Machine-learning estimates, not calculations

{"formula": "monoclinic HfO2", "case": "In on the Hf site paired with an O_i interstitial", "xc": "surrogate HSE06", "remark": "shallow levels aren't counted", "transition level above valence band (-1/-3) [eV]": 2.7}
{"formula": "theta-Al2O3", "case": "Be on Al's site next to Si on Al's site", "xc": "ML-predicted HSE06", "complex binding energy, Be_Al(0) + Si_Al(+1) → Be_Al–Si_Al(+1) [eV]": 0.05}
{"formula": "3C-SiC", "sg": "F-43m", "case": "N_C-Co_i complex", "xc": "estimated HSE06", "remark": "shallow levels aren't counted", "transition level above valence band (+2/+1) [eV]": 2.05}
{"formula": "diamond cubic Si", "sg": "Fd-3m", "case": "Pd_Si-V_Si pair", "xc": "ML-estimated HSE06", "charge-conserving binding energy for Pd_Si(0) + v_Si(-1) → Pd_Si–v_Si(-1) [eV]": 3.07}
{"formula": "zinc-blende GaAs", "case": "complex of a Be atom at an interstitial site and interstitial Co", "xc": "ML-HSE06", "binding energy at E_F = mid-gap [eV]": -0.31}